ML estimates for materials that may not exist (not calculations)

Crystal, Space group, Case, Functional, Remark, Result
TaC(100)/BNiTe(0001) [R-3m], -, -, ML-r²SCAN+rVV10 with HSE06 band edges, this method failed a lab check, n-SBH 0.26 eV
CaAl2Se4 (calcium aluminum selenide), R-3m, (0001) surface, ML-r²SCAN+rVV10, -, VBM depth below vacuum 5.24 eV
Al2Tl3P5Rh25, P4/mmm, -, ML-r²SCAN, -, resistivity ρ at 300 K 33.7 μΩ·cm
PrZrN2 (praseodymium zirconium nitride), R-3m, -, ML-GGA-PBEsol, -, resistivity ρ at 300 K 16.5 μΩ·cm